Surrogate-model predictions

cubic TeZn, complex formed by zirconium substituting for zinc and the vanadium interstitial | ML-estimated HSE06 | association energy (positive means attraction) for Fermi level at the valence band maximum: -0.86 eV
monoclinic Ga₂O₃, complex formed by the carbon interstitial and a gallium interstitial | ML-HSE06 (remark: shallow levels aren't counted) | (4+/3+) level relative to the valence band maximum: 1.75 eV
diamond (C), complex formed by substitutional lutetium and substitutional magnesium | ML-estimated HSE06 | association energy (positive means attraction) for neutral defects: 6.84 eV
wurtzite GaN (space group P6₃mc, #186), complex formed by arsenic substituting for gallium and germanium substituting for gallium | estimated HSE06 | association energy (positive means attraction) for neutral defects: 0.14 eV
corundum (Al₂O₃), complex formed by beryllium substituting for aluminum and molybdenum substituting for aluminum | estimated HSE06 | association energy (positive means attraction) for neutral defects: 3.95 eV
zinc-blende Si₀.₅Ge₀.₅, complex formed by carbon substituting for silicon and the chromium interstitial, ordered alloy | surrogate HSE06 (remark: shallow levels aren't counted) | (+/0) level relative to the valence band maximum: 0.69 eV
bixbyite O₃Sc₂ (space group Ia-3, #206), diffusion of scandium-site niobium via scandium vacancies, charge state -1 | ML-predicted HSE06 | migration barrier: 3.26 eV
fluorite CaF₂, complex formed by phosphorus substituting for fluorine and silicon substituting for fluorine | estimated HSE06 (remark: shallow levels aren't counted) | (2−/3−) level relative to the valence band maximum: 7.22 eV
HfO2 (space group Pca21), Pd migration by the interstitial mechanism, polar orthorhombic, charge 0 | surrogate HSE06 | migration barrier: 1.4 eV
4H-CSi, complex formed by the potassium interstitial and the nitrogen interstitial | ML-predicted HSE06 | association energy (positive means attraction) for Kᵢ⁺ + Nᵢ⁻ ⇌ (Kᵢ–Nᵢ)⁰: 1.33 eV
A-La₂O₃, complex formed by magnesium substituting for lanthanum and a lanthanum vacancy | ML-estimated HSE06 (remark: shallow levels aren't counted) | (−/2−) level relative to the valence band maximum: 1.21 eV
zinc-blende AsB (space group F-43m, #216), diffusion of boron-site yttrium via boron vacancies, charge state +3 | ML-r²SCAN | migration barrier: 3.76 eV
β-N₄Si₃, complex formed by carbon substituting for nitrogen and the lithium interstitial | ML-estimated HSE06 | association energy (positive means attraction) for Fermi level in the middle of the gap: 1.08 eV
alpha-quartz SiO2 (space group P3221), Al on Si's site next to Na on Si's site | estimated HSE06 (remark: shallow levels aren't counted) | (3−/4−) level relative to the valence band maximum: 5.18 eV
2H-Se₂W, complex formed by chlorine substituting for selenium and zirconium substituting for tungsten | ML-predicted HSE06 (remark: shallow levels aren't counted) | (0/−) level relative to the valence band maximum: 0.16 eV
monoclinic ordered Hf₀.₅Zr₀.₅O₂ (space group Pc, #7), complex formed by rhenium substituting for zirconium and yttrium substituting for hafnium, ordered alloy | estimated HSE06 | association energy (positive means attraction) for Re_Zr²⁺ + Y_Hf⁻ ⇌ (Re_Zr–Y_Hf)⁺: 0.44 eV